{"compound": "TaIr3", "space_group": "Pm-3m", "method": "ML-r²SCAN", "mean linear CTE at 300 K [10⁻⁶/K]": 6.0}
{"compound": "LaHfCrRhN3", "space_group": "R-3m", "system": "La and Rh on each other's sites, charge: 0", "method": "ML-r²SCAN", "defect formation energy E_form of a closely spaced antisite pair [eV]": 5.66}
{"compound": "MgBi2Te4", "space_group": "R-3m", "method": "ML-r2SCAN+rVV10", "remark": "without LO-TO splitting", "maximum zone-center phonon frequency (no LO-TO splitting) [1/cm]": 216}
{"compound": "AgAuSe", "space_group": "Cc, #9", "method": "ML-r2SCAN+rVV10", "shear modulus μ [GPa]": 10.1}
{"compound": "O5SnV2", "space_group": "Cmcm, #63", "method": "ML-r2SCAN+U", "shear modulus μ [GPa]": 71}
{"compound": "BeGeP2", "space_group": "Pna21", "system": "C on P's site", "method": "ML-HSE", "remark": "further charges may be stable", "trap level Et − Ev (0/-) [eV]": 0.05}
{"compound": "a-Mg0.5Si0.35Ti0.15O1.5", "method": "ML-r2SCAN+rVV10", "remark": "a learned potential made the glass", "tensile modulus [GPa]": 104}
{"compound": "BCa2Ni6Si", "space_group": "R-3m, #166", "method": "ML-r²SCAN", "formation energy [eV per atom]": -0.35}